compound & theory & remark & electron barrier [eV] \\
\hline
Mg(10-10)/1L-ZrS₂ contact & ML-r2SCAN+rVV10 with HSE06 band edges & this method failed a lab check & 0.33 \\
monolayer GeSe on Nb(110) & ML-r2SCAN+rVV10 with HSE06 band edges & this method failed a lab check & 0.99 \\
monolayer GaTe on Sc(10-10) & ML-r2SCAN+rVV10 with HSE06 band edges & this method failed a lab check & 1.24 \\
Re(0001)/1L-ZrNCl contact & ML-r2SCAN+rVV10 with HSE06 band edges & this method failed a lab check & 0.08 \\
Sb(01-12)/1L-GeS contact & ML-r2SCAN+rVV10 with HSE06 band edges & this method failed a lab check & 1.14 \\
Ru(10-10)/1L-WSSe (Se side down) contact & ML-r2SCAN+rVV10 with HSE06 band edges & this method failed a lab check & 1.00 \\
ZrN(100)/1L-MoTe₂ contact & ML-r2SCAN+rVV10 with HSE06 band edges & this method failed a lab check & 0.40 \\
Ag(100)/1L-ZrSe₃ contact & ML-r2SCAN+rVV10 with HSE06 band edges & this method failed a lab check & 0.33 \\
Nb(100)/1L-MoSi₂N₄ contact & ML-r2SCAN+rVV10 with HSE06 band edges & this method failed a lab check & -0.04 \\
CuZn(110)/1L-MoSi₂N₄ contact & ML-r2SCAN+rVV10 with HSE06 band edges & this method failed a lab check & 0.86 \\
TiN(100)/1L-TiS₃ contact & ML-r2SCAN+rVV10 with HSE06 band edges & this method failed a lab check & 0.08 \\
ZrC(100)/1L-Bi₂Te₃ contact & ML-r2SCAN+rVV10 with HSE06 band edges & this method failed a lab check & -0.75 \\
monolayer MoS2 on TaN(100) & ML-r2SCAN+rVV10 with HSE06 band edges & this method failed a lab check & 0.38 \\
Sb(01-12)/1L-WS₂ contact & ML-r2SCAN+rVV10 with HSE06 band edges & this method failed a lab check & 0.52 \\
monolayer arsenene on Hf(0001) & ML-r2SCAN+rVV10 with HSE06 band edges & this method failed a lab check & 1.07 \\
monolayer MoSi2N4 on VS2 & ML-r2SCAN+rVV10 with HSE06 band edges & this method failed a lab check & 1.86 \\
Mo(111)/1L-MoSSe (S side down) contact & ML-r2SCAN+rVV10 with HSE06 band edges & this method failed a lab check & 0.70 \\
Pd(110)/1L-PtSe₂ contact & ML-r2SCAN+rVV10 with HSE06 band edges & this method failed a lab check & 1.11 \\
Mo(110)/1L-α-In₂Se₃ (tetrahedral In down) contact & ML-r2SCAN+rVV10 with HSE06 band edges & this method failed a lab check & 0.50 \\
monolayer MoSe2 on TiSe2 & ML-r2SCAN+rVV10 with HSE06 band edges & this method failed a lab check & 1.54 \\
Cu(111)/1L-InSe contact & ML-r2SCAN+rVV10 with HSE06 band edges & this method failed a lab check & 0.23 \\
Pt(100)/1L-PtTe₂ contact & ML-r2SCAN+rVV10 with HSE06 band edges & this method failed a lab check & 1.00 \\
Ti₃C₂Cl₂/1L-MoSSe (S side down) contact & ML-r2SCAN+rVV10 with HSE06 band edges & this method failed a lab check & 0.31 \\
Cr(110)/1L-antimonene contact & ML-r2SCAN+rVV10 with HSE06 band edges & this method failed a lab check & 0.82 \\
As(0001)/1L-PtTe₂ contact & ML-r2SCAN+rVV10 with HSE06 band edges & this method failed a lab check & 0.44 \\
monolayer GaSe on As(0001) & ML-r2SCAN+rVV10 with HSE06 band edges & this method failed a lab check & 0.97 \\
Re(0001)/1L-GaTe contact & ML-r2SCAN+rVV10 with HSE06 band edges & this method failed a lab check & 0.56 \\
TaC(100)/1L-antimonene contact & ML-r2SCAN+rVV10 with HSE06 band edges & this method failed a lab check & 0.45 \\
As(01-12)/1L-InSe contact & ML-r2SCAN+rVV10 with HSE06 band edges & this method failed a lab check & 0.43 \\
AuIn₂(111)/1L-GaTe contact & ML-r2SCAN+rVV10 with HSE06 band edges & this method failed a lab check & 0.59 \\
Ru(10-10)/1L-GaS contact & ML-r2SCAN+rVV10 with HSE06 band edges & this method failed a lab check & 0.90 \\
In(101)/1L-ZrS₂ contact & ML-r2SCAN+rVV10 with HSE06 band edges & this method failed a lab check & 0.28 \\